# Values estimated by a neural network for possibly hypothetical materials (not calculations)

Calculations on the Al$_{0.625}$Ga$_{0.375}$As$_{0.875}$Sb$_{0.125}$/ZnS$_{0.6875}$Se$_{0.0625}$Te$_{0.25}$ heterojunction, coherently strained to (110)-oriented Cd$_{0.625}$Mg$_{0.375}$S with ML-HSE06 with spin–orbit coupling (remark: this method failed a lab check) yield a conduction band offset E$_c$(second layer) − E$_c$(first layer) of -0.44 eV.

Calculations on a Li dopant on a Mg site in MgCaGe (space group Pnma, #62) with ML-DD-RSH-CAM (remark: further charges may be stable) yield a (0/-) thermodynamic transition level above the valence band edge of 0.00 eV.

Calculations on the (100) surface of CaSbAsS2 (space group P21/c) with ML-r²SCAN+rVV10 yield a surface energy σ of 0.35 J m⁻².

With ML-HSE06, we obtain for the (130) surface of Mg2SiO4 (space group Fddd) (from the bulk band edges) a valence band maximum below the vacuum level of 8.31 eV.

Calculations on Al$_2$NbTi$_3$C$_2$ (space group P3m1, #156) with ML-PBEsol yield a shear modulus μ of 123 GPa.

Calculations on Ba2MnZn2As2O2 (space group I4/mmm) with ML-r2SCAN yield an average linear thermal expansivity at room temperature of 16.0 ×10⁻⁶ K⁻¹.

With ML-r²SCAN, quasi-harmonic to first order, we obtain for Au$_4$Ca$_2$Ba (space group P-1, #2) a mean linear thermal expansion coefficient at room temperature from r2SCAN of 17.7 ×10⁻⁶ K⁻¹.

With ML-r2SCAN, we obtain for Cu$_2$BaO$_4$ (space group I4$_1$/a, #88) a predicted band-gap energy of 0.87 eV.

With ML-r2SCAN, we obtain for a (0001)-oriented surface of Ac$_3$N$_2$ (space group R-3m, #166) a N adsorption energy (r2SCAN) of -1.65 eV.

With ML-r²SCAN on a learned potential's paths, we obtain for migration of the Ba interstitial in Ga$_4$BaO$_7$ (space group Pmn2$_1$, #31) (ion charge: 2, path: the easiest) a diffusion energy barrier of 1.09 eV.

Calculations on amorphous In66Al22W12 oxide with ML-r²SCAN+rVV10 (remark: a learned potential made the glass) yield a mass per unit volume of 6.30 g/cm3.

Calculations on RhSb/Si(001) with ML-r²SCAN with HSE06 band edges (remark: this method failed a lab check) yield a Φ$_{Bn}$ of 0.62 eV.

With ML-HSE06, we obtain for Mg on Ga's site in InGaAs2 (space group P-4m2) (remark: further charges may be stable) a (0/-) thermodynamic transition level above the valence band edge of 0.02 eV.

With an ML model of the study of a defect (r²SCAN, against HSE06's band edges), we obtain for interstitial Ni in Cd2GeAs4 (space group Pnma) (remark: further charges may be stable) a formation energy of the defect with the Fermi level at mid-gap, under growth conditions that favour it of 1.38 eV.

With ML-r2SCAN, we obtain for Sr2RuRhSi2 (space group P-4m2) a predicted band-gap energy of 0.00 eV.

With ML-HSE06, we obtain for a (010)-oriented surface of Ba$_2$GeTe$_4$ (space group P2$_1$/m, #11) (from the bulk band edges) a valence band maximum below the vacuum level of 5.36 eV.